Machine-learning estimates, not calculations

o-HfO$_2$ (Pca2$_1$, orthorhombic), defect pair of Hf-site Sr and Hf-site W ($\mathrm{Sr_{Hf}}$–$\mathrm{W_{Hf}}$)
functional: surrogate HSE06 hybrid DFT
remark: shallow levels aren't counted
transition level above valence band (0/-1): 3.42 eV

C (Fd-3m), interstitial Co next to interstitial Na
functional: ML-predicted HSE06 hybrid DFT
remark: shallow levels aren't counted
transition level above valence band (+2/+1): 2.55 eV

zinc-blende GaAs (F-43m, cubic), defect pair of Ga-site C and As-site S ($\mathrm{C_{Ga}}$–$\mathrm{S_{As}}$)
functional: ML-HSE06 hybrid DFT
remark: shallow levels aren't counted
transition level above valence band (+2/0): 0.55 eV

diamond cubic Si, Mg-vacancy complex ($\mathrm{Mg_{Si}}$–$\mathrm{V_{Si}}$)
functional: ML-HSE06 hybrid DFT
remark: shallow levels aren't counted
transition level above valence band (0/-1): 0.68 eV

bixbyite In$_2$O$_3$, defect pair of O-site Se and O-site Se ($\mathrm{Se_{O}}$–$\mathrm{Se_{O}}$)
functional: surrogate HSE06 hybrid DFT
remark: shallow levels aren't counted
transition level above valence band (+6/+4): 0.32 eV

diamond-cubic Ge (Fd-3m), Li on Ge's site next to Sn on Ge's site
functional: ML-HSE06 hybrid DFT
remark: shallow levels aren't counted
transition level above valence band (-1/-3): 0.69 eV

MgO (Fm-3m), As on O's site next to S on O's site
functional: ML-HSE06 hybrid DFT
remark: shallow levels aren't counted
transition level above valence band (+3/+2): 1.18 eV

zinc-blende ZnSe (F-43m), B on Zn's site next to Re on Zn's site
functional: surrogate HSE06 hybrid DFT
remark: shallow levels aren't counted
transition level above valence band (+3/+2): 0.11 eV